Surrogate-model predictions for possibly hypothetical materials.

When 1L-MoSSe (Se side down) supported on Y(10-10) is calculated with ML-r2SCAN+rVV10, the unrelaxed W_sep is 1.78 J m⁻².
When ZrVSi on top of InAs(100) is calculated with ML-r²SCAN, the areal energy density of the interface is -0.05 J m⁻².
When the trigonal LiSrPd2As2 (01-11) surface in P-3m1 is calculated with ML-r²SCAN, the E_ad of C using r²SCAN is 3.63 eV.
When Nb0.61Ga0.39O2.11 glass is calculated with ML-r2SCAN with HSE06's shift (remark: a learned potential made the glass; this method failed a lab check), the estimated Tauc band gap is 4.36 eV.
When orthorhombic La6CoNi4Ge5 in Cmcm is calculated with ML-PBEsol + SOC, the room-temperature resistivity is 174 μΩ·cm.
When the Pnma GdGaO3(110)/P41212 TeO2(101) interface is calculated with ML-r2SCAN+rVV10 (remark: this method failed a lab check), the ideal work of separation is 1.28 J m⁻².
When an oxygen monovacancy in triclinic La2Mo6O21 in P-1 is calculated with ML-r2SCAN with HSE06 band edges (remark: further charges may be stable), the (+/0) defect level above the top of the valence band is 3.75 eV.
When tetragonal YHfAl in P4/nmm is calculated with ML-r²SCAN, the heat of formation is -0.26 eV atom⁻¹.
We ran ML-r2SCAN+rVV10 on amorphous As40Ge19Sb4Se37 (remark: a learned potential made the glass) and found that its material density is 4.64 g/cm3.
We ran ML-r2SCAN+rVV10 on 1L-MoS2 supported on CoSi2(111) and found that its unrelaxed W_sep is 0.37 J m⁻².
We ran ML-r2SCAN+rVV10 with HSE06 band edges on the P63/m LaBr3(10-10)/F-43m GaSb(110) interface and found that its valence band step from GaSb to LaBr3 is -3.10 eV.
We ran ML-r²SCAN on a neutral selenium monovacancy in monoclinic Rh2Si2Se in P21/m (Se-rich growth conditions) and found that its E_form is 2.48 eV.
We ran ML-r²SCAN on the tetragonal CaPdSiP (001) surface in P4/nmm and found that its work function φ is 3.82 eV.
When I4/m Nb4N5(100) on Pmc21 ScAlN2(010) [wurtzite (10-10)] is calculated with ML-r2SCAN+rVV10 with HSE06 band edges (remark: this method failed a lab check), the Schottky barrier Φ_n is 1.89 eV.
We ran ML-r2SCAN+rVV10 on amorphous Ge51In17Sb7Te25 (remark: a learned potential made the glass) and found that its E_form is 0.02 eV atom⁻¹.
We ran ML-r²SCAN on the (132) surface of RbB4CN3 in Cmcm and found that its ionization potential is 2.91 eV.
We ran ML-HSE06 + SOC on a SiGe (Ge fraction 0.28125)/SiGe (Ge fraction 0.25) heterostructure on Ge(001) (remark: this method failed a lab check) and found that its conduction band step from Si0.71875Ge0.28125 to Si0.75Ge0.25 is -0.03 eV.
We ran ML-r²SCAN on monoclinic Cd2HgGeSe3S in Cm (at T = 300 K) and found that its κ_lat without phonon-isotope scattering is 0.67 W/(m·K).
When monoclinic Mg17Zn8Ir2Rh4 in P21/m is calculated with ML-r2SCAN, quasi-harmonic to first order, the r²SCAN orientation-averaged coefficient of linear thermal expansion at 300 K is 15.3 ppm/K.
We ran ML-r2SCAN with HSE06 band edges on a dysprosium-for-calcium substitution in monoclinic Ca2V2O7 in C2/m (remark: further charges may be stable; 4f levels left out) and found that its (+/0) defect level above the top of the valence band is 3.77 eV.
We ran ML-r2SCAN+U on the (110) surface of ZnMnSiO4 in Cmcm (from the bulk band edges) and found that its ionization potential is 4.81 eV.
When Ga and Rh on each other's sites in YRh5Ga2 in Cm (charge: 0) is calculated with ML-r²SCAN, the energy cost of swapping two nearby atoms is 0.59 eV.
We ran ML-HSE on amorphous La52Sb38Ti5Sc5 oxynitride with 29% N (remark: a learned potential made the glass) and found that its estimated band gap including tail states is 3.27 eV.
When orthorhombic Gd11YAl20O48 in F222 is calculated with ML-r²SCAN, the optical dielectric constant calculated with r2SCAN is 3.65.